Estimates, from a fitted model

Each compound, then its ML-estimated linear thermal expansion coefficient [10⁻⁶/K]
SnRe2O8 | 9.4
Hg2Ag3Ga3Cd2Te10 | 6.9
F6ScSrTl | 18.8
Pd3Ba7 | 22.7
Sr3Mn2ZnC4F16 | 19.1
Bi10Mn7I8O18 | 14.2
SbBi4ClO8 | 13.8
VSrS3 (Pnma) | 17.1
TaSi | 8.6
Al8CaSr2Si4O23 | 7.3
Bi4Sn4Sc2Te13 | 16.3
Fe2Zn3Si3O12 | 6.1
Co13Yb | 11.6
Y2.97Ca0.03GaO6 | 10.3
MoPtN2 | 5.1
TlH2C3Te | 22.2
Fe2Se3O8 | 15.3
SnS0.72Se1.28 | 11.9
Ge3Ni7 (R3) | 14.0
Gd3EuO6 | 8.2
Ga4Si0.1Ge0.9O8 | 5.8
LaHoHg2 | 15.3
Mg3Al2O6 | 8.7
Na0.94Ti0.62Ni0.38O2 | 13.5
ScGaO3 | 8.0
Ti0.91Nb0.09 | 9.9
Er3SbI3Cl9 | 23.3
Ni0.44Zn0.56O | 12.1
V2MgCa3O9 (P-3m1) | 10.4
BiKCl4 | 31.9
Ca2F | 24.8
Fe0.7Al0.3 (Im-3m) | 13.4